According to ML-HSE06 + SOC, the In0.5Al0.25Ga0.25As–AlAsSb (Sb fraction 0.625) heterointerface, coherently strained to (001)-oriented InP (remark: this method failed a lab check) has a valence band offset of In0.5Al0.25Ga0.25As with respect to AlAs0.375Sb0.625 of -0.3 eV.
According to ML-r²SCAN, BeSn on amorphous Al2O3 (remark: a learned potential made the glass; this method failed a lab check) has a metal gate effective work function of 3.9 eV.
At the ML-r2SCAN with HSE06 band edges level, ScIr on a 3C-SiC(110) substrate (remark: this method failed a lab check) shows a ΦBn of 0.5 eV.
At the ML-r²SCAN level, BrCd2PSe2Zn2 (P222_1, orthorhombic) shows an enthalpy of formation of -0.7 eV/atom.
At the ML-r2SCAN+rVV10 level, amorphous Si88Pt8Na4 oxide (remark: a learned potential made the glass) shows a Young's modulus of elasticity of 66 GPa.
According to ML-r²SCAN, Sc2ZnAs (Cmcm) has an estimated energy band gap of 0.0 eV.
At the ML-r²SCAN level, the (11-1) surface of Al3MnOs3Ru18Zr22 (P2_1/c, monoclinic) shows an electron work function of 3.7 eV.
According to ML-r²SCAN, the crystalline V3HfC4/amorphous HfO2 interface, interfacial oxygen 2 nm⁻² (remark: a learned potential made the glass; this method failed a lab check) has a metal gate effective work function of 5.0 eV.
At the ML-r²SCAN level, KSbSeTe (P2_1/m, monoclinic) shows an optical dielectric constant calculated with r2SCAN of 10.
According to an ML model of the study of adsorption in HSE06+D4 (starting from r2SCAN's structures), the (001) surface of In3Nb3O20Ta2Y2 (P1, triclinic) has a ΔE_ads(H2O) at the HSE06-D4 level of -1.2 eV.
According to ML-r2SCAN+U+rVV10, Ni3(AsO4)2·8H2O (C2/m) has an effective mass of a hole (m*h) of 13 m0.
At the ML-HSE level, Ca3Nb2NiO9 (Pm, monoclinic) shows an estimated energy band gap of 4.0 eV.